ML estimates for possibly hypothetical materials (not first-principles results):

a β-Ga2O3/β-(ScxGa1−x)2O3 (x = 0.75) heterostructure, (−201) orientation, at the in-plane lattice constant of β-Al1.25In0.25Ga0.5O3 was studied in an ML model of a dielectric-dependent hybrid + SOC (remark: this method failed a lab check), where its conduction band discontinuity ΔEc (positive if higher in the second layer) equals 1.5 eV.
Within ML-DFT-r2SCAN, Ca4Ti5GeO16 [Cm] is found to have a r2SCAN-calculated ε_inf of 4.6.